| Compound | Space group | System | Method | Remark | Result |
|---|---|---|---|---|---|
| Na3Ca2NbSe6 | C2/m | Ti on Nb's site, in the growth that favours it most | ML-r2SCAN+rVV10 with HSE06 band edges | further charges may be stable | defect formation energy E^f for a mid-gap Fermi level -0.01 eV |
| glassy Sb32Te45Se23 | - | - | ML-r2SCAN with HSE06's shift | a learned potential made the glass; this method failed a lab check | predicted optical band gap (Tauc) 0.75 eV |
| interface between V (110) and scheelite-structured CaMoO4 (001) | - | - | ML-r2SCAN+rVV10 with HSE06 band edges | - | n-type barrier height 0.57 eV |
| Nd3MnGaS7 | P63 | - | ML-r2SCAN and HSE06 | - | electronic dielectric constant 6.44 |